A machine-learned model estimated all of the following values to approximate the stated functional; they are not calculations or measurements. Some random noise has been added.

The ML-estimated r2SCAN data give the segregation energy per dopant atom for substitutional Zn on the Si site at the boundary between Si(001) and a film of BaSi6 (remark: an idealized interface) as -1.2 eV.
The ML-estimated r2SCAN segregation energy (energy change on moving the dopant from inside the semiconductor to its most stable interface site) for Zn substituting for Ge at the buried interface of Sc3Si5 (AlB2 type with ordered vacancies)-covered Ge(001) (remark: an idealized interface) is about -0.8 eV.
Estimated minimum segregation energy (interface minus semiconductor interior, at the most favourable site) for one Mg atom in place of a host Si atom sitting between the Zr2Si film and the Si(111) surface (remark: an idealized interface) (ML-estimated r2SCAN): -2.4 eV.
The ML-estimated r2SCAN segregation energy (negative when the best interface site is more stable than a site inside the semiconductor) for amorphous ScTaO4 on Si(001) with one Ge atom in place of a host Si atom at the interface (remark: an idealized interface; a learned potential made the glass) is -0.45 eV.
Within the ML-estimated r2SCAN approximation, the minimum segregation energy (interface minus semiconductor interior, at the most favourable site) for Pd at an interstitial site sitting between the PtSi film and the Ge(111) surface (remark: an idealized interface) takes the value -1.8 eV.
Result for an extra Cr atom between lattice sites at an interface site in the amorphous In0.9P0.1O1.6/Si(001) stack (remark: an idealized interface; a learned potential made the glass), ML-estimated r2SCAN level, interfacial dopant segregation energy: about 0.03 eV.
At the ML-estimated r2SCAN level, the segregation energy (minimum dopant energy over interface sites minus its energy within the semiconductor) for Mg substituting for Si located at the Si(001)/Lu boundary (remark: an idealized interface) is -2.7 eV.
We consider B substituting for Si at the plane of contact between RhO2 and SiGe(001) (remark: an idealized interface), for which the ML-estimated r2SCAN dopant segregation energy is -1.56 eV.
For one Zn atom in an interstitial position at the boundary between Si(110) and a film of ErBi (remark: an idealized interface), the interface segregation energy expected from ML-estimated r2SCAN is -2.8 eV.
